Surrogate-model predictions for real and hypothetical materials (not calculations):

| formula | method | remark | Schottky barrier Φ_n [eV] |
|---|---|---|---|
| L12 ScRh3 (110)/monoclinic Sc2Si2O7 (010) interface | ML-r²SCAN+rVV10 with HSE06 band edges | this method failed a lab check | 2.01 |
| Pnma NiSi(001) on Ia-3 In2O3(110) | ML-r²SCAN+rVV10 with HSE06 band edges | this method failed a lab check | -0.38 |
| δ-Ni2Si (100)/tetragonal Cu2ZnSnSe4 (001) interface | ML-r²SCAN+rVV10 with HSE06 band edges | this method failed a lab check | 0.14 |
| Pmmn CuTe(001) on Fm-3m CaS(100), fit 2 | ML-r²SCAN+rVV10 with HSE06 band edges | this method failed a lab check | 2.63 |
| hexagonal TaS2 (0001)/antifluorite K2S (111) interface | ML-r²SCAN+rVV10 with HSE06 band edges | this method failed a lab check | 2.82 |
| Fm-3m Rh(100) on C2/c Ta2O5(100) | ML-r²SCAN+rVV10 with HSE06 band edges | this method failed a lab check | 1.16 |
| I41/amd Sn(100) on P-42m AgIn5Se8(001) | ML-r²SCAN+rVV10 with HSE06 band edges | this method failed a lab check | -0.19 |
| rhombohedral Bi (0001)/monoclinic Ag2ZnSiO4 (010) interface | ML-r²SCAN+rVV10 with HSE06 band edges | this method failed a lab check | 0.49 |
| cubic LaS (100)/cubic SiGe (110) interface | ML-r²SCAN+rVV10 with HSE06 band edges | this method failed a lab check | 1.07 |
| trigonal HfTe2 (0001)/trigonal MgI2 (0001) interface | ML-r²SCAN+rVV10 with HSE06 band edges | this method failed a lab check | 2.24 |
| P21/m MoTe2(001) on Pnma BaH2(001) | ML-r²SCAN+rVV10 with HSE06 band edges | this method failed a lab check | 3.30 |
| Pm-3m ErMg(100) on R-3c Ga2O3(0001) | ML-r²SCAN+rVV10 with HSE06 band edges | this method failed a lab check; 4f levels left out | 0.12 |
| P6/mmm ThNi2(0001) on F-43m DyNiSb(110) | ML-r²SCAN+rVV10 with HSE06 band edges | this method failed a lab check; 4f levels left out | 0.23 |
| tetragonal TiAl (110)/wurtz-stannite Cu2ZnSiS4 (110) interface | ML-r²SCAN+rVV10 with HSE06 band edges | this method failed a lab check | 1.46 |
| I4/mcm Cr5B3(112) on P42/mnm MgSb2O6(001) | ML-r²SCAN+rVV10 with HSE06 band edges | this method failed a lab check | 0.24 |
| anti-ThCr2Si2-type Gd2BiO2 (001)/cubic KMgF3 (100) interface | ML-r²SCAN+rVV10 with HSE06 band edges | this method failed a lab check; 4f levels left out | 2.68 |
| P-6m2 NbN(10-10) on P21/m In6S7(100) | ML-r²SCAN+rVV10 with HSE06 band edges | this method failed a lab check | 0.48 |
| bcc Nb (110)/hexagonal K3Bi (0001) interface | ML-r²SCAN+rVV10 with HSE06 band edges | this method failed a lab check | -0.39 |
| fcc Au (100)/orthorhombic Al2TiO5 (011) interface | ML-r²SCAN+rVV10 with HSE06 band edges | this method failed a lab check | 1.31 |
| TiSi2 (001) (Cmcm)/trigonal CaZn2As2 (0001) interface | ML-r²SCAN+rVV10 with HSE06 band edges | this method failed a lab check | 0.95 |
| monoclinic Pd7Se2 (100)/monoclinic InGa3N4 (010) [wurtzite (11-20)] interface | ML-r²SCAN+rVV10 with HSE06 band edges | this method failed a lab check | 0.85 |
| tetragonal MnPd (101)/cubic RuSi (100) interface | ML-r²SCAN+rVV10 with HSE06 band edges | this method failed a lab check | 0.40 |
| P-31m Ta2N(10-10) on P63/m Sr3GaN3(0001) | ML-r²SCAN+rVV10 with HSE06 band edges | this method failed a lab check | -0.54 |
| D0a TaNi3 (010)/defect chalcopyrite ZnIn2Se4 (100) interface | ML-r²SCAN+rVV10 with HSE06 band edges | this method failed a lab check | 0.64 |
| cubic Ni3Ge (100)/monoclinic MgMoO4 (010) interface | ML-r²SCAN+rVV10 with HSE06 band edges | this method failed a lab check | 1.18 |
| trigonal PtSe2 (0001)/orthorhombic Ag2GeO3 (001) interface | ML-r²SCAN+rVV10 with HSE06 band edges | this method failed a lab check | 0.40 |
| I41/amd WB(001) on P21/c Ba3As14(001) | ML-r²SCAN+rVV10 with HSE06 band edges | this method failed a lab check | 0.83 |
| orthorhombic CoGe2 (110)/cubic CdTe (110) interface | ML-r²SCAN+rVV10 with HSE06 band edges | this method failed a lab check | 0.30 |
| P4132 Ta3Al2C(100) on P4/nmm NaMgAs(001), fit 2 | ML-r²SCAN+rVV10 with HSE06 band edges | this method failed a lab check | 0.19 |
| β-Mo2N (100)/chalcopyrite AgGaTe2 (110) interface | ML-r²SCAN+rVV10 with HSE06 band edges | this method failed a lab check | 0.44 |
| orthorhombic V6Si5 (110)/orthorhombic CaSO4 (001) interface | ML-r²SCAN+rVV10 with HSE06 band edges | this method failed a lab check | 3.47 |
| Cmcm TiSi2(010) on Fm-3m TbN(100) | ML-r²SCAN+rVV10 with HSE06 band edges | this method failed a lab check; 4f levels left out | -0.26 |